ML estimates for possibly hypothetical materials (not first-principles results).

Calculations on Al5Sb3Te3 in P2221 with ML-r²SCAN+rVV10 (remark: without LO-TO splitting) yield a highest Γ-point phonon frequency of 368 cm-1.
With ML-r²SCAN and r²SCAN+rVV10, we obtain for Sr$_2$CaO$_3$ in C2/m a total (electronic + ionic) dielectric constant of 16.2.